Approximate values from a learned model (not first-principles results)

crystal; space group; system; functional; remark; result
Tl2CeBiSe4; P2/m; -; ML-hybrid DFT (HSE06); -; estimated band gap Eg 1.1 eV
MoO6Sr3; P2_1/c, monoclinic; scandium-on-strontium substitution (Sc_Sr); ML-r2SCAN with HSE06 band edges; further charges may be stable; (+/0) thermodynamic transition level above the valence band edge 3.1 eV
ZnS (110) contacted by ScIr; -; -; ML-DFT (r2SCAN); -; interfacial energy 0.1 J m-2
In (001)/1L InSe; -; -; ML-r2SCAN+rVV10; -; work of adhesion W_adh for rigid separation 0.3 J m-2
Pmn2_1 AgCu2PS4 (010) grown on R3m MoS2 (0001); -; -; ML-r2SCAN+rVV10 with HSE06 band edges; -; VBO (AgCu2PS4 relative to MoS2) -0.3 eV
Nb12InGa5C6; P-62m; -; ML-DFT (r2SCAN); -; E_form -0.6 eV per atom
InGaAs (In content 93.75%)/InAlP (In content 75%) heterojunction on InP(110); -; -; ML-HSE06 + SOC; this method failed a lab check; CBO (In0.75Al0.25P relative to In0.9375Ga0.0625As) 0.6 eV
Br2ClMo; Pmmn, orthorhombic; -; ML-r2SCAN+U+rVV10; -; hole eff. mass 3.1 m_0
K (110) on fluorite-structured CoSi2 (111); -; -; ML-r2SCAN+rVV10; this method failed a lab check; work of separation 1.4 J m-2
Fm-3m TaN(100) on R-3 NiTiO3(0001); -; -; ML-r2SCAN+rVV10 with HSE06 band edges; this method failed a lab check; Schottky barrier Φn 0.8 eV
BBa3O12P3; Ibca, orthorhombic; -; ML-DFT (r2SCAN); -; direction-averaged phonon thermal conductivity of the isotopically pure crystal at room temperature from the Boltzmann transport equation with r2SCAN 0.9 W/mK
(10-11)-oriented AlBiNa surface; P-3m1, trigonal; -; ML-r2SCAN+rVV10; -; surface energy 0.4 J m-2